Estimates for ideal, clean interfaces

Crystal, Theory, Work of interfacial separation [J m⁻²]
film of BaSiO3(001) (P212121) on CaS(100) (Fm-3m), estimated r²SCAN+rVV10, 0.59
film of Nb(110) (Im-3m) on LaTe(100) (Fm-3m), estimated r²SCAN+rVV10, 1.88